Task: estimate the ML-r2SCAN meta-GGA result for Sr6Ca4Zn10Rh5 (P-3m1).
Answer: predicted band gap 0.00 eV